crystal & symmetry & system & method & remark & result \\
\hline
magnesium molybdate & No. 13 & (010) surface & ML-r²SCAN+U & - & VBM depth below vacuum 7.23 eV \\
Rh (110)/1L-ZrS$_{3}$ contact & - & - & ML-r²SCAN+rVV10 & - & ideal work of separation (unrelaxed) 3.53 J/m² \\
Na$_{4}$HgN$_{2}$ & No. 123 & point defect V$_{N}^{×}$, nitrogen-rich environment & ML-r²SCAN+rVV10 & - & defect formation enthalpy ΔH$_{f}$ 0.73 eV \\
ThSi2 & P6/mmm & (30-31) surface & ML-r2SCAN & - & γ$_{surf}$ 1.00 J/m² \\
LaSi2 on AlN(10-10) & - & - & ML-r2SCAN & - & specific interface energy γ$_{i}$ 1.48 J/m² \\
tetragonal GeO$_{2}$ (110)/ScNbO$_{4}$ (110), fit 2 & - & - & ML-r²SCAN+rVV10 & this method failed a lab check & separation work 1.24 J/m² \\
Tc3Ta on amorphous SiO2 & - & - & ML-r2SCAN & a learned potential made the glass & work of separation W$_{sep}$ without relaxation 1.65 J/m² \\
Ba$_{4}$Sr$_{8}$Ca & No. 166 & - & ML-r2SCAN & - & formation energy from the elements 0.01 eV per atom \\
SrSb$_{2}$ & No. 180 & (10$\bar{1}$1) surface & ML-r2SCAN & - & workfunction 4.02 eV \\
HgZn2Be2S5 & Cmc21 & F on S's site & ML-HSE06 & further charges may be stable & trap level E$_{t}$ − E$_{v}$ (0/-) 1.80 eV \\
Y$_{4}$Al$_{2}$Zn$_{3}$Ag$_{2}$Ru$_{2}$ & No. 166 & - & ML-r2SCAN & - & modulus of elasticity in shear 41.0 GPa \\
NaNO$_{3}$ (10$\bar{1}$1) grown on Ca$_{3}$BN$_{3}$ (110) & - & - & ML-r²SCAN+rVV10 with HSE06 band edges & - & VBO (film − the substrate) -4.54 eV \\
barium yttrium tantalate & No. 148 & - & ML-r2SCAN & - & optical dielectric constant 4.25 \\
Er$_{3}$Th$_{3}$SbTe$_{6}$ & No. 47 & - & ML-r2SCAN & - & room-temperature resistivity 38.9 uOhm cm \\
SrTlInSe$_{2}$S$_{2}$ & No. 148 & - & ML-r2SCAN & - & effective mass (holes) 1.53 m₀ \\
Ta$_{2}$Se$_{5}$ & No. 12 & (20$\bar{1}$) surface & ML-RPBE & - & ΔE_H (RPBE) 0.66 eV \\
Zn2TiMoN4 & Pc & at 300 K & ML-r2SCAN & - & κ$_{lat}$ without phonon-isotope scattering 13.0 W/(m K) \\
Hf$_{3}$Li & No. 121 & (110) surface & ML-r2SCAN & - & γ$_{surf}$ 1.55 J/m² \\
NaCaSb & No. 62 & (100) surface, from the bulk band edges & ML-r²SCAN+rVV10 & - & VBM depth below vacuum 2.66 eV \\
LiAlGe & No. 186 & (11$\bar{2}$0) surface & ML-r2SCAN & - & VBM depth below vacuum 3.92 eV \\
tetragonal ZrO$_{2}$ (100) grown on Te (10$\bar{1}$0) & - & - & ML-r²SCAN+rVV10 with HSE06 band edges & - & VBO (film − the substrate) -2.64 eV \\
Ba8AgP5 & P1 & - & ML-r²SCAN+rVV10, quasi-harmonic to first order & - & direction-averaged linear expansion coefficient α$_{L}$(300 K) computed with the r2SCAN functional 14.3 10⁻⁶/K \\
Sr$_{4}$TiN$_{4}$ & No. 2 & - & ML-r2SCAN & - & CBM effective mass 0.48 m₀ \\
aluminum tantalate & No. 13 & point defect V$_{O}$ & ML-r²SCAN with HSE06 band edges & further charges may be stable & trap level E$_{t}$ − E$_{v}$ (0/-) 4.93 eV \\